Formula, Symmetry, Case, Functional, Remark, Result
orthorhombic Ta3InO9, #26, (210) slab, ML-DFT (r2SCAN), -, ionization energy 7.26 eV
orthorhombic Lu3Si4, #63, -, ML-r2SCAN+rVV10, -, bulk modulus 98 GPa
monoclinic GeAs2, #14, As-site C, ML-hybrid DFT (HSE06), further charges may be stable, transition level above valence band (0/-1) 0.23 eV
tetragonal AlPdBa, #129, -, ML-DFT (r2SCAN), -, bulk modulus 23.5 GPa
tetragonal Sn, #141, isolated Mg solute atom, ML-DFT (r2SCAN), -, heat of solution from its element 0.01 eV
triclinic Pt2AgGaMg, #2, -, ML-DFT (r2SCAN), -, bulk modulus 134 GPa
orthorhombic Zn7P10, #43, P-site Se, ML-hybrid DFT (HSE06), further charges may be stable, transition level above valence band (+1/0) 2.09 eV
triclinic W4BiSn7N16, #1, -, ML-r2SCAN+rVV10, -, bulk modulus 79 GPa
potassium aurate (010)/CaMg2Sb2(0001) heterointerface, -, -, ML-r2SCAN+rVV10 with HSE06 band edges, -, valence offset (film less substrate) -1.89 eV
tetragonal WIn2O6, #136, "Na interstitial defect, in the growth that favours it most", ML-r2SCAN with HSE06 band edges, further charges may be stable, formation energy with Fermi level in mid gap 0.50 eV
ZnSe2, Pnnm, (101) surface, ML-DFT (r2SCAN), -, ionization energy 5.24 eV
Ca3SnO(110)/scandium(III) telluride (001) heterointerface, -, -, ML-r2SCAN+rVV10 with HSE06 band edges, -, valence offset (film less substrate) 0.68 eV
zincblende MgS, -, "Mg-site Sc, in the growth that favours it most", ML-r2SCAN with HSE06 band edges, further charges may be stable, formation energy with Fermi level in mid gap 0.01 eV
NbFe22Si6, F-43m, -, ML-DFT (r2SCAN), -, plasma frequency 2.97 eV
monoclinic Ti2O3F2, #4, -, ML-r2SCAN+U, -, formation energy -3.42 eV per atom
ZnSiAs2, I-42d, Rh on Si's site, ML-hybrid DFT (HSE06), further charges may be stable, transition level above valence band (0/-1) 0.83 eV
NaCd12In, P-6, "In and Cd on each other's sites, charge: 0", ML-DFT (r2SCAN), -, energy to exchange two nearby atoms -0.10 eV
cubic PtAgCu3La6, #221, -, ML-DFT (r2SCAN), -, phonon-limited resistivity at 300 K 63 μΩ cm
monoclinic Al2Ba2SiO7, #4, -, ML-hybrid DFT (HSE06), -, electronic permittivity 2.82
tetragonal GaRbTe2, #140, -, ML-r2SCAN+rVV10, -, mean lattice thermal conductivity with one isotope of each element at 300 K by the Boltzmann equation in r2SCAN 1.87 W/(m K)
HfN on ZnTe(001), -, -, ML-DFT (r2SCAN), -, interface energy 0.87 J/m²
BaSr2MnSe4, Cmcm, -, ML-r2SCAN+rVV10, -, electron effective mass 0.62 electron masses
rhombohedral gallium oxide (0001)/AgScSe2(10-14) heterointerface, -, -, ML-r2SCAN+rVV10 with HSE06 band edges, -, valence offset (film less substrate) -3.19 eV
MgZn4Se5, R3m, "Zn migration by the vacancy mechanism, charge: 2, path: the easiest", ML-HSE06 on a learned potential's paths, -, migration barrier 1.12 eV